- EuInGe2O7 [#5]: ML-r2SCAN mean electron mass 16.8 electron masses
- La3AcTi4O14 [#9]: ML-r²SCAN+U mean electron mass 1.84 electron masses
- Er2HfS5 [#55]: ML-r²SCAN+rVV10 mean electron mass 0.53 electron masses
- Ac6Cr3FeF27 [#155]: ML-r²SCAN+U mean electron mass 23.0 electron masses
- TiSi2O5 [#2]: ML-r²SCAN+U mean electron mass 9.0 electron masses
- C8H20N6S2 [Cc]: ML-r²SCAN+rVV10 mean electron mass 4.8 electron masses
- K2LiSbBr4Cl2 [#15]: ML-r²SCAN+rVV10 mean electron mass 0.86 electron masses
- C34H30N4S2 [#2]: ML-r²SCAN+rVV10 mean electron mass 5.0 electron masses